# Learned estimates of DFT results for known or invented materials (not first-principles results)

Hf₂FePtPb₂ intermetallic in I4̄2d by ML-r²SCAN shifted to the HSE06 gap → birefringence in the long-wavelength limit 0.06
C₁₆H₂₄Cl₄N₂Pt in C2 by ML-r²SCAN+rVV10 shifted to the HSE06 gap → birefringence in the long-wavelength limit 0.13